These calculated values have been blurred a little, so none is exact

* sapphire (Al₂O₃), substitutional C on the Al site paired with substitutional Ti on the Al site: approximate HSE (remark: C_Al–Ti_Al(-3) has rearranged away from the named sites; C_Al–Ti_Al(-4) has rearranged away from the named sites; the host may rearrange around C_Al–Ti_Al(-4)) (-3/-4) thermodynamic transition level above the valence band edge 6.39 eV
* AlN (aluminum nitride), substitutional S on the N site paired with substitutional Si on the Al site: approximate HSE (remark: at or just beyond a band edge in HSE06) (0/-2) thermodynamic transition level above the valence band edge 5.99 eV
* HfSiO₄ (I4₁/amd, #141), substitutional La on the Hf site paired with an O vacancy defect: approximate HSE (-2/-3) thermodynamic transition level above the valence band edge 7.13 eV
* 4H-SiC (P6₃mc, #186), antisite C on the Si sublattice paired with a N interstitial: approximate HSE (remark: C_Si–N_i(+1) can rearrange into a lower defect; the host may rearrange around C_Si–N_i(+1); C_Si–N_i(0) can rearrange into a lower defect; C_Si–N_i can rearrange into a lower defect) (+1/0) thermodynamic transition level above the valence band edge 1.63 eV
* GaN (gallium nitride), substitutional S on the N site paired with a N interstitial: approximate HSE (+1/0) thermodynamic transition level above the valence band edge 1.18 eV
* monoclinic HfO₂, substitutional Zr on the Hf site paired with an O interstitial: approximate HSE (+2/0) thermodynamic transition level above the valence band edge 1.6 eV
* monoclinic ZrO2 (P21/c), La on Zr's site next to N on O's site: approximate HSE (remark: the host may rearrange around La_Zr–N_O(+4)) (+4/+3) thermodynamic transition level above the valence band edge 1.43 eV
* GaSb (gallium antimonide), Sb vacancy defect: approximate HSE (remark: v_Sb can rearrange into a lower defect; at or just beyond a band edge in HSE06) (+3/+1) thermodynamic transition level above the valence band edge -0.22 eV
* monoclinic Ga₂O₃, substitutional Fe on the Ga site paired with substitutional Zn on the Ga site: approximate HSE (+2/+1) thermodynamic transition level above the valence band edge 0.04 eV
* HfZrO₄ (hafnium zirconium oxide) (Pc, #7), substitutional Al on the Hf site paired with substitutional W on the Hf site, an ordered alloy: approximate HSE (+2/+1) thermodynamic transition level above the valence band edge 0.53 eV